Estimates for ideal, clean interfaces

- WB(112) on a TiTc(100) substrate: ML-predicted r2SCAN+rVV10 work of separation 5.88 J/m2
- BaTe2(101) on a Ba2NF(01-12) substrate: ML-predicted r2SCAN+rVV10 work of separation 0.75 J/m2
- Pa(101) on an Ir2P(100) substrate: ML-predicted r2SCAN+rVV10 work of separation 6.49 J/m2
- CsCuO(100) on a Sr3SiO(010) substrate: ML-predicted r2SCAN+rVV10 work of separation 0.79 J/m2
- Sb(0001)/Si-terminated X1 oxyorthosilicate-structured La2SiO5(010) interface: ML-predicted r2SCAN+rVV10 (remark: this method failed a lab check: a work of adhesion's change between two substrates) work of separation 0.32 J/m2
- YB12(110) on a Ti3B4(001) substrate: ML-predicted r2SCAN+rVV10 work of separation 4.83 J/m2
- ScB2(11-20) on a CaWO4(001) substrate: ML-predicted r2SCAN+rVV10 (remark: this method failed a lab check: work of separation) work of separation 1.02 J/m2
- Ir4Si5(10-1) on a Pt2Ge3(100) substrate: ML-predicted r2SCAN+rVV10 work of separation 3.01 J/m2
- Au(111) on a Th2N2Te(103) substrate: ML-predicted r2SCAN+rVV10 (remark: this method failed a lab check: work of separation) work of separation 1.35 J/m2
- AuZn(100) on a Li3Sb(100) substrate: ML-predicted r2SCAN+rVV10 (remark: this method failed a lab check: work of separation) work of separation 1.65 J/m2
- SrO(100) on a K2MgH4(001) substrate: ML-predicted r2SCAN+rVV10 work of separation 0.27 J/m2
- HfRu(110) on an YSi(010) substrate: ML-predicted r2SCAN+rVV10 work of separation 2.3 J/m2
- ZrSi(111) on a ZnSnF6(01-12) substrate: ML-predicted r2SCAN+rVV10 (remark: this method failed a lab check: work of separation) work of separation 1.06 J/m2
- P63/mcm Mn5Ge3(10-10) on Fm-3m NaBr(110): ML-predicted r2SCAN+rVV10 (remark: this method failed a lab check: work of separation) work of separation 0.5 J/m2
- HgIn(01-12) on a Pt3Ge(101) substrate: ML-predicted r2SCAN+rVV10 work of separation 2.25 J/m2
- SrTl(110) on a body-centered cubic W(111) substrate: ML-predicted r2SCAN+rVV10 work of separation 2.35 J/m2
- P4/mmm CoPt(100) on Cc Ga2Se3(010): ML-predicted r2SCAN+rVV10 (remark: this method failed a lab check: work of separation) work of separation 1.84 J/m2
- Ag(111) on a SrCN2(01-12) substrate: ML-predicted r2SCAN+rVV10 (remark: this method failed a lab check: work of separation) work of separation 0.57 J/m2
- Sc(0001) on Sr-ended SrMoO3(001) (cubic perovskite structure): ML-predicted r2SCAN+rVV10 (remark: this method has passed no lab check, and failed one on pairs that react) work of separation 1.86 J/m2
- Hf5Al3N(0001) on a SnSe(100) (Pnma) substrate: ML-predicted r2SCAN+rVV10 (remark: this method failed a lab check: work of separation) work of separation 1.95 J/m2
- TaRu(110) on a MgO(100) substrate: ML-predicted r2SCAN+rVV10 (remark: this method failed a lab check: work of separation) work of separation 1.23 J/m2
- BiI3(01-12) on a Si(110) substrate: ML-predicted r2SCAN+rVV10 work of separation 1.12 J/m2
- Ho(0001) on a ScNi2(111) substrate: ML-predicted r2SCAN+rVV10 work of separation 3.51 J/m2
- Fd-3m MgAl2O4(111) on Cm ScAl3N4(010) [wurtzite (11-20)]: ML-predicted r2SCAN+rVV10 work of separation 2.42 J/m2